Machine-learning estimates, not calculations

When In(101) on PtSi(011) (MnP structure) is calculated with surrogate r2SCAN+rVV10 (remark: this method has passed no lab check, and failed one on pairs that react), the work of separation is 1.6 J/m². We ran surrogate r2SCAN+rVV10 on rhombohedral CaCN2(01-12) on cubic InSb(110) and found that its work of separation is 0.3 J/m². We ran surrogate r2SCAN+rVV10 on cubic CdS(110) on defect chalcopyrite ZnAl2Te4(100) and found that its work of separation is 0.2 J/m². We ran surrogate r2SCAN+rVV10 on P63/mmc GaSe(0001) on Cmcm Ta3N5(001) and found that its work of separation is 0.4 J/m². When orthorhombic CsCuO(110) on β-TeO3(10-11) is calculated with surrogate r2SCAN+rVV10, the work of separation is 1 J/m². When P63/mmc Ta2AlC(0001) on P63/mmc Pt2B(0001) is calculated with surrogate r2SCAN+rVV10, the work of separation is 6.3 J/m². When cubic HoTe(100) on cubic Ca3SnO(100) is calculated with surrogate r2SCAN+rVV10 (remark: this method failed a lab check: work of separation), the work of separation is 0.8 J/m². We ran surrogate r2SCAN+rVV10 on P63/m Nb3Se4(10-10) on P-3m1 Li2CeP2(0001) (remark: this method failed a lab check: work of separation) and found that its work of separation is 1 J/m². We ran surrogate r2SCAN+rVV10 on Ca(111) on SrSnO3(001) (orthorhombic perovskite structure) (remark: this method failed a lab check: a work of adhesion's change between two substrates) and found that its work of separation is 3.3 J/m². We ran surrogate r2SCAN+rVV10 on hexagonal Tm(0001) on hexagonal WS2(0001) (remark: this method failed a lab check: work of separation) and found that its work of separation is 1.7 J/m². We ran surrogate r2SCAN+rVV10 on Fddd Sc2S3(001) on I-42d CuGaS2(110) and found that its work of separation is 1.2 J/m². When Be(0001) on a PtSi(111) substrate is calculated with surrogate r2SCAN+rVV10 (remark: this method has passed no lab check, and failed one on pairs that react), the work of separation is 2.4 J/m². We ran surrogate r2SCAN+rVV10 on cubic SrHg(111) on cubic Mo3Ga(110) and found that its work of separation is 2.5 J/m². When P4/mmm CuAu(001) on P-3m1 Ti2O(10-10) is calculated with surrogate r2SCAN+rVV10, the work of separation is 4.2 J/m². When Pm-3m TbZn(110) on P-3m1 SrZn2P2(0001) is calculated with surrogate r2SCAN+rVV10 (remark: this method failed a lab check: work of separation), the work of separation is 1.7 J/m². We ran surrogate r2SCAN+rVV10 on tetragonal Pb2ZrTiO6(110) [perovskite (100)] on cubic SrTiO3(110) and found that its work of separation is 1.2 J/m². When tetragonal ZnGeP2(110) on monoclinic AlNbO4(110) is calculated with surrogate r2SCAN+rVV10, the work of separation is 0.7 J/m². When tetragonal NbPd3(001) on rhombohedral RbLaO2(10-14) is calculated with surrogate r2SCAN+rVV10 (remark: this method failed a lab check: work of separation), the work of separation is 1.8 J/m². We ran surrogate r2SCAN+rVV10 on Cmmm Ta5B6(010) on Im-3m Ta(110) and found that its work of separation is 6.3 J/m². We ran surrogate r2SCAN+rVV10 on R3m NiS(11-20) on Pm-3m ZrRh3(110) and found that its work of separation is 2.8 J/m². When I4/mcm SrS2(001) on Fm-3m HgF2(100) is calculated with surrogate r2SCAN+rVV10, the work of separation is 2.5 J/m². We ran surrogate r2SCAN+rVV10 on Bi(0001) on a Ti-terminated Ti2GaC(0001) substrate (remark: this method has passed no lab check, and failed one on pairs that react) and found that its work of separation is 2.2 J/m². When cubic ZrC(100) on monoclinic SrBi2O4(100) is calculated with surrogate r2SCAN+rVV10 (remark: this method failed a lab check: work of separation), the work of separation is 0.5 J/m². We ran surrogate r2SCAN+rVV10 on rutile RuO2(110) on pyrite-type RuTe2(100) (remark: this method failed a lab check: work of separation) and found that its work of separation is 1.5 J/m². We ran surrogate r2SCAN+rVV10 on Pnma LaYO3(100) on R-3m RbLuS2(10-14) and found that its work of separation is 1 J/m². We ran surrogate r2SCAN+rVV10 on Ce(111) on a rock salt-type TaN(001) substrate (remark: this method has passed no lab check, and failed one on pairs that react) and found that its work of separation is 2.7 J/m². We ran surrogate r2SCAN+rVV10 on Pm-3m SrTiO3(100) on P-3m1 HfSe2(0001) and found that its work of separation is 0.5 J/m². We ran surrogate r2SCAN+rVV10 on P63/mmc Ho(0001) on Pm-3m ScRh3(111) and found that its work of separation is 3.9 J/m². When orthorhombic Nb3B4(101) on cubic TmAu(110) is calculated with surrogate r2SCAN+rVV10, the work of separation is 3.2 J/m². When I4/mcm Fe2B(001) on Pnma Cr3C(011) is calculated with surrogate r2SCAN+rVV10, the work of separation is 5.2 J/m². When hexagonal YCuO2(11-20) on orthorhombic BaZnF4(010) is calculated with surrogate r2SCAN+rVV10, the work of separation is 0.8 J/m². We ran surrogate r2SCAN+rVV10 on Ca(001) on a Si-terminated CoSi(111) substrate (remark: this method has passed no lab check, and failed one on pairs that react) and found that its work of separation is 2.7 J/m².